Estimated by a model fitted to DFT

{"compound": "alpha-quartz SiO2", "system": "(C_Si + Re_Si) complex", "method": "ML-estimated hybrid DFT (HSE06)", "binding energy Eb for Fermi level in the middle of the gap (positive = bound) [eV]": 0.74}
{"compound": "m-HfO2", "system": "(N_O + Re_Hf) complex", "method": "ML-predicted hybrid DFT (HSE06)", "binding energy Eb for N_O′ + Re_Hf• → (N_O–Re_Hf)× (positive = bound) [eV]": 0.75}
{"compound": "HfSiO4", "space_group": "I4_1/amd", "system": "(W_Si + V_Si) complex", "method": "estimated hybrid DFT (HSE06)", "binding energy Eb for Fermi level at the conduction band minimum (positive = bound) [eV]": -2.31}
{"compound": "c-Si", "system": "(Li_i + Mn_i) complex", "method": "ML-estimated hybrid DFT (HSE06)", "binding energy Eb for Li_i• + Mn_i× → (Li_i–Mn_i)• (positive = bound) [eV]": 0.3}
{"compound": "α-Al2O3", "system": "(Ta_Al + V_O) complex", "method": "ML-hybrid DFT (HSE06)", "binding energy Eb for neutral pair from neutral constituents (positive = bound) [eV]": 1.8}
{"compound": "zinc-blende GaAs", "space_group": "F-43m", "system": "Se on As's site next to a vacancy of As", "method": "ML-predicted hybrid DFT (HSE06)", "binding energy Eb for Fermi level at the conduction band minimum (positive = bound) [eV]": 0.55}
{"compound": "monoclinic Ga2O3", "system": "(Sn_Ga + Te_O) complex", "method": "ML-estimated hybrid DFT (HSE06)", "binding energy Eb for neutral pair from neutral constituents (positive = bound) [eV]": -0.12}
{"compound": "alpha-GaN", "system": "(C_Ga + Ga_i) complex", "method": "ML-predicted hybrid DFT (HSE06)", "binding energy Eb for neutral pair from neutral constituents (positive = bound) [eV]": 4.29}